Estimated by a model fitted to DFT

Task: estimate the ML-predicted r2SCAN+rVV10 result for a MnGa (001)/VIr3 (110) stack.
Answer: work of separation 5.36 J/m²

Q: What does ML-predicted r2SCAN+rVV10 give for a Nb5N6 (0001)/TbHg (111) stack?
A: The work of separation is 3.43 J/m².

Task: estimate the ML-predicted r2SCAN+rVV10 result for an ilmenite-type CaSnO3 (01-12)/TlBr (110) stack.
Answer: work of separation 0.77 J/m²

Q: What does ML-predicted r2SCAN+rVV10 give for Pn-3m SiC2N4(111) on P-3m1 SrMg2Sb2(0001)?
A: The work of separation is 1.08 J/m².

Task: estimate the ML-predicted r2SCAN+rVV10 result for a Pt2Si3 (0001)/Co2MnSi (110) stack.
Answer: work of separation 3.04 J/m²

Q: What does ML-predicted r2SCAN+rVV10 give for a Fe3Al2Si4 (001)/Pt2Ge3 (100) stack?
A: The work of separation is 3.48 J/m².

Task: estimate the ML-predicted r2SCAN+rVV10 result for a Cs2GeF6 (110)/BeS (110) stack.
Answer: work of separation 0.33 J/m²

Q: What does ML-predicted r2SCAN+rVV10 give for a MnPd (110)/AgAlSe2 (110) stack (remark: this method failed a lab check: work of separation)?
A: The work of separation is 1.5 J/m².